Predictions of a model fitted to DFT for real and hypothetical materials.

We ran ML-r²SCAN+rVV10 on the Cu(111)/MoSe₂ monolayer contact and found that its unrelaxed work of separation W_sep is 0.91 J/m².

We ran ML-r²SCAN+rVV10 on the As(0001)/MoS₂ monolayer contact and found that its unrelaxed work of separation W_sep is 0.28 J/m².

When the Pb(111)/arsenene monolayer contact is calculated with ML-r²SCAN+rVV10, the unrelaxed work of separation W_sep is 0.41 J/m².

When the VTe₂/GaS monolayer contact is calculated with ML-r²SCAN+rVV10, the unrelaxed work of separation W_sep is 0.25 J/m².

We ran ML-r²SCAN+rVV10 on monolayer SnSe on Sb(01-12) and found that its unrelaxed work of separation W_sep is 0.46 J/m².

When the Pd(111)/α-In₂Se₃ monolayer (octahedral In down) contact is calculated with ML-r²SCAN+rVV10, the unrelaxed work of separation W_sep is 1.64 J/m².

We ran ML-r²SCAN+rVV10 on monolayer antimonene on W(100) and found that its unrelaxed work of separation W_sep is 4.59 J/m².

We ran ML-r²SCAN+rVV10 on the Au(111)/GeS monolayer contact and found that its unrelaxed work of separation W_sep is 0.82 J/m².

We ran ML-r²SCAN+rVV10 on the ZrSiSe/GaS monolayer contact and found that its unrelaxed work of separation W_sep is 0.25 J/m².

When the RuAl(110)/ZrS₂ monolayer contact is calculated with ML-r²SCAN+rVV10, the unrelaxed work of separation W_sep is 1.99 J/m².

We ran ML-r²SCAN+rVV10 on monolayer TiS3 on Pb(100) and found that its unrelaxed work of separation W_sep is 0.43 J/m².

When the Al(100)/α-In₂Se₃ monolayer (octahedral In down) contact is calculated with ML-r²SCAN+rVV10, the unrelaxed work of separation W_sep is 4.03 J/m².

We ran ML-r²SCAN+rVV10 on monolayer PdSe2 on NiTe2 and found that its unrelaxed work of separation W_sep is 0.32 J/m².

When the W(100)/SnSe₂ monolayer contact is calculated with ML-r²SCAN+rVV10, the unrelaxed work of separation W_sep is 6.56 J/m².

When the Bi(0001)/α-In₂Se₃ monolayer (tetrahedral In down) contact is calculated with ML-r²SCAN+rVV10, the unrelaxed work of separation W_sep is 0.24 J/m².

When the MoSi₂(110)/WSi₂N₄ monolayer contact is calculated with ML-r²SCAN+rVV10, the unrelaxed work of separation W_sep is 0.37 J/m².

When the Ir(111)/HfSe₂ monolayer contact is calculated with ML-r²SCAN+rVV10, the unrelaxed work of separation W_sep is 1.15 J/m².

We ran ML-r²SCAN+rVV10 on monolayer HfS2 on Ru(0001) and found that its unrelaxed work of separation W_sep is 1.62 J/m².

We ran ML-r²SCAN+rVV10 on monolayer PdS2 on RuO2(110) and found that its unrelaxed work of separation W_sep is 0.50 J/m².

We ran ML-r²SCAN+rVV10 on the Ta(110)/Bi₂Te₃ monolayer contact and found that its unrelaxed work of separation W_sep is 3.82 J/m².

We ran ML-r²SCAN+rVV10 on the TiS₂/GaTe monolayer contact and found that its unrelaxed work of separation W_sep is 0.24 J/m².

We ran ML-r²SCAN+rVV10 on the Rh(111)/MoSe₂ monolayer contact and found that its unrelaxed work of separation W_sep is 1.45 J/m².

When the Ti₃C₂Cl₂/GaSe monolayer contact is calculated with ML-r²SCAN+rVV10, the unrelaxed work of separation W_sep is 0.23 J/m².

When the VN(100)/BiOCl monolayer contact is calculated with ML-r²SCAN+rVV10, the unrelaxed work of separation W_sep is 0.42 J/m².

We ran ML-r²SCAN+rVV10 on monolayer α-In2Se3 (octahedral In down) on Ti3C2Cl2 and found that its unrelaxed work of separation W_sep is 0.25 J/m².

We ran ML-r²SCAN+rVV10 on monolayer Bi2Se3 on VS2 and found that its unrelaxed work of separation W_sep is 0.27 J/m².

We ran ML-r²SCAN+rVV10 on the RuAl(110)/PtSe₂ monolayer contact and found that its unrelaxed work of separation W_sep is 1.81 J/m².

When the NbC(100)/α-In₂Se₃ monolayer (octahedral In down) contact is calculated with ML-r²SCAN+rVV10, the unrelaxed work of separation W_sep is 0.87 J/m².

We ran ML-r²SCAN+rVV10 on the NiTe₂/WSe₂ monolayer contact and found that its unrelaxed work of separation W_sep is 0.30 J/m².

When the Tl(0001)/GaS monolayer contact is calculated with ML-r²SCAN+rVV10, the unrelaxed work of separation W_sep is 0.32 J/m².

When monolayer h-BN on PtTe2 is calculated with ML-r²SCAN+rVV10, the unrelaxed work of separation W_sep is 0.25 J/m².

When the Ir(111)/α-In₂Se₃ monolayer (tetrahedral In down) contact is calculated with ML-r²SCAN+rVV10, the unrelaxed work of separation W_sep is 0.91 J/m².